ML estimates for real and hypothetical materials.

La2AgBi7 in P-4m2 by ML-r²SCAN => light transmittance τv of a 10 nm layer 20.3 %
MgZr6Fe4Cu2Au in No. 11 by ML-r²SCAN => light transmittance τv of a 10 nm layer 21.5 %
La4Pd2Ge5 in No. 2 by ML-r²SCAN => light transmittance τv of a 10 nm layer 27.5 %
La3RuBa2 in No. 65 by ML-r²SCAN => light transmittance τv of a 10 nm layer 30.8 %
Ca2CoAu4Ga3 in No. 115 by ML-r²SCAN => light transmittance τv of a 10 nm layer 28.9 %
SrAg2AsS4 in No. 23 by ML-r²SCAN => light transmittance τv of a 10 nm layer 63.0 %
Ba2YLa2 in No. 127 by ML-r²SCAN => light transmittance τv of a 10 nm layer 32.1 %
CoPd2Cu in No. 123 by ML-r²SCAN => light transmittance τv of a 10 nm layer 22.4 %